Fe₄Ag₃ in No. 139 | ML-DFT-r2SCAN | interband ε2 (3 eV): 10.7
Y3RhPt in P21/c | ML-DFT-r2SCAN | interband ε2 (3 eV): 11.4
Sr₃In₂RuBi₆ in No. 164 | ML-r2SCAN+rVV10 | interband ε2 (3 eV): 11.6
La₂AuZn₇ in No. 115 | ML-DFT-r2SCAN | interband ε2 (3 eV): 7.05